Estimates, from a fitted model

O₉Te₂Zr, ML-estimated band gap: 3.9 eV (RT)

CsCl₀.₀₅Br₀.₉₅, ML-estimated band gap: 6.9 eV (RT)

Na2HgTe2, ML-estimated band gap: 1.5 eV (RT)

LaSrAgS3 (C2/m), ML-estimated band gap: 2.7 eV (RT)

LaPrSe3, ML-estimated band gap: 2.4 eV (RT)

MnS₆SeSr₂, ML-estimated band gap: 1.9 eV (RT)

O₃Pb₄, ML-estimated band gap: 1.8 eV (RT)

InGa3S5, ML-estimated band gap: 3.2 eV (RT)

P₁.₇₁Au₀.₂₉S₃, ML-estimated band gap: 1.7 eV (RT)

C₆Cr₂EuN₁₁, ML-estimated band gap: 2.9 eV (RT)

Ca5Ge2W2N10, ML-estimated band gap: 2.7 eV (RT)

Tl₀.₉₄Mo₂.₂₅V₀.₇₅Se₃ (No. 176), ML-estimated band gap: 0.72 eV (RT)